Estimates, from a fitted model

Columns: ML-estimated c-axis length [Å]; ML-estimated Debye θ [K]; ML-estimated thermal conductivity [W/(m K)]; ML-estimated hardness H [GPa]
Co<sub>3</sub>S [R-3c, #167] | 7.12 382 2.8 4.83
Gd<sub>2</sub>CdRh<sub>2</sub> [P4/mbm, #127] | 4.008 210 18 3.43
Ni<sub>3</sub>Al<sub>2</sub>Ga [P6<sub>3</sub>/mmc, #194] | 6.83 441 65 3.85
FeAuGe [P-62c, #190] | 5.78 228 6.9 3.38
Ga<sub>0.2</sub>Al<sub>0.8</sub> [R-3m, #166] | 9.45 371 120 2.26
RbTlAl4Si4 [I41/a] | 11.30 306 7.5 4.21
Eu<sub>2</sub>PF [R-3m, #166] | 12.75 256 2.0 3.30
Rb<sub>3</sub>Bi<sub>2</sub>Cl<sub>9</sub> [P-3m1, #164] | 10.54 156 0.38 0.57
Cu<sub>2</sub>CoGeTe<sub>4</sub> [I-42m, #121] | 10.92 217 2.9 2.53
Ho<sub>2</sub>H<sub>4</sub>Pd [I4/mmm, #139] | 6.87 304 17 4.94
Lu<sub>2.94</sub>Nd<sub>0.06</sub>Co<sub>29</sub>Si<sub>4</sub>B<sub>10</sub> [P4/nmm, #129] | 6.87 478 9 12.3
Ba2MnS2Cl2 [I4/mmm] | 17.40 234 1.2 1.38
Rb3Cd2Cl7 [I4/mmm] | 25.02 195 0.9 0.481
Ga4Fe3ErO12 [R32, no. 155] | 10.30 544 4.4 12.1
KP<sub>4</sub>O<sub>6</sub>Cl [P6/mmm, #191] | 8.09 292 3.3 3.02
La<sub>11</sub>Ge<sub>10</sub> [I4/mmm, #139] | 11.19 265 5.2 3.62
SiBr [I41/amd] | 9.17 190 2.5 1.49
EuBa<sub>2</sub>Bi<sub>2</sub>S<sub>4</sub>F<sub>4</sub> [I4/mmm, #139] | 19.56 229 1.1 2.06
Ta<sub>2</sub>NbSi<sub>2</sub> [P4/mbm, #127] | 4.331 423 20 14.0
LaPrV<sub>2</sub>O<sub>8</sub> [I4<sub>1</sub>/amd, #141] | 6.79 367 5.4 5.3
C<sub>2</sub>P<sub>2</sub>Pr [P4/mbm, #127] | 6.89 332 10 5.6
MoSi1.9Ge0.1 [I4/mmm] | 9.47 741 26 11.9
Ta<sub>0.84</sub>V<sub>0.16</sub>B<sub>2</sub> [P6/mmm, #191] | 3.947 687 59 29.0
HfSTe [P3m1, #156] | 7.82 193 3.1 1.71
ZnCu3Li6Br2O6 [R-3m] | 14.26 371 2.6 3.53
ZrNiSiAs [P4/nmm] | 10.22 436 15 6.6
SrVBO<sub>5</sub> [P3<sub>1</sub>, #144] | 5.68 475 2.6 6.4
YScSi [I4/mmm, #139] | 11.71 399 7.1 4.61
Ag<sub>1.62</sub>Ga<sub>0.9</sub>Se<sub>1.38</sub> [I-42d, #122] | 9.15 186 0.51 1.53
NdSePO [P4/nmm, #129] | 11.04 268 2.5 4.37
Sn<sub>0.5</sub>Sb<sub>0.5</sub>Au [P6<sub>3</sub>/mmc, #194] | 7.89 151 37 1.42
SmCuGe [P6<sub>3</sub>mc, #186] | 7.08 315 10 3.32